Machine-learning estimates, not calculations

{"formula": "zincite (ZnO)", "case": "La–C complex (La_Zn–C_Zn)", "xc": "estimated HSE06", "binding energy (positive if they attract) (Fermi level at the valence band's top) [eV]": -0.33}
{"formula": "alpha-Al2O3", "sg": "R-3c", "case": "Ge on Al's site next to Na on Al's site", "xc": "ML-predicted HSE06", "binding energy (positive if they attract) (between neutral defects) [eV]": 5.57}